Machine-learning estimates, not calculations

1. cubic In2O3, nearest-neighbour pair of Cd occupying one In site and P on the O sublattice: surrogate HSE06 defect-pair binding energy for Cd_In(-1) + P_O(+3) → Cd_In–P_O(+2) 2.09 eV
2. monoclinic HfO2, F on O's site next to interstitial Li: ML-HSE06 fixed-charge binding energy for F_O(+1) + Li_i(+1) → F_O–Li_i(+2) -0.19 eV